Properties predicted by machine learning (not calculations):

compound	symmetry	functional	result
Ga4PdAg	P4/mmm	ML-r2SCAN	ρλ product along the best axis 9.3 ×10⁻¹⁶ Ω m²
Hg3UTe2Br6	P2_1/c	ML-r2SCAN+rVV10 shifted to the HSE06 gap	α_dir(589 nm) 0.0 per μm